Estimates for ideal, clean interfaces

* Immm Na2PtO2(010) on P42/ncm AuBr(001): ML-estimated r2SCAN+rVV10 work of interfacial separation 0.54 J/m²
* Al(001) deposited on baryte-type BaSO4(100): ML-estimated r2SCAN+rVV10 (remark: this method failed a lab check: a work of adhesion's change between two substrates) work of separation (WoS) 0.52 J/m²
* MnPt(001)/cubic NbN(100) interface: ML-estimated r2SCAN+rVV10 work of interfacial separation 2.72 J/m²
* TiN(001) deposited on rock salt-type HfN(110): ML-estimated r2SCAN+rVV10 (remark: this method has passed no lab check, and failed one on pairs that react) work of separation (WoS) 2.44 J/m²
* TaGe2(10-11)/YGe(001) interface: ML-estimated r2SCAN+rVV10 work of interfacial separation 2.05 J/m²
* Ce(111) on Nb2O5(111) (B-type pentoxide structure): ML-estimated r2SCAN+rVV10 (remark: this method failed a lab check: a work of adhesion's change between two substrates) work of separation (WoS) 2.76 J/m²
* Mo3B2(110)/Ti2O(01-11) interface: ML-estimated r2SCAN+rVV10 work of interfacial separation 4.55 J/m²
* Co2MnGe(110)/NaBr(100) interface: ML-estimated r2SCAN+rVV10 (remark: this method failed a lab check: work of separation) work of interfacial separation 0.56 J/m²
* V2C(110)/ThCu2P2(10-11) interface: ML-estimated r2SCAN+rVV10 (remark: this method failed a lab check: work of separation) work of interfacial separation 3.18 J/m²
* Bi(0001)/CoGa(110) interface: ML-estimated r2SCAN+rVV10 work of interfacial separation 1.17 J/m²
* R3m GeTe(11-20) on R-3m Ca2AsI(10-14): ML-estimated r2SCAN+rVV10 work of interfacial separation 0.63 J/m²
* YMg(111)/MnIr(112) interface: ML-estimated r2SCAN+rVV10 work of interfacial separation 3.38 J/m²